Compound  Space group  Functional  Result
Mg2Ga2NiAu7  P63/mmc  ML-DFT-r2SCAN  spin polarization P at the Fermi energy -3 %
La4NiAg3  P4/mmm  ML-DFT-r2SCAN  spin polarisation of the current -4 %